Ga5Hf5Ca5Cl2F3 (space group No. 216) | ML-r2SCAN | cohesive energy: 4.62 eV/atom
magnesium stannide (space group No. 63) | ML-r2SCAN | cohesive energy: 2.31 eV/atom
Mg2Ag2In intermetallic (space group No. 71) | ML-r2SCAN | elastic constant (C11): 110 GPa
KZn(SCN)3 (space group P21/m) | ML-r2SCAN | mean sound speed: 1.98 km/s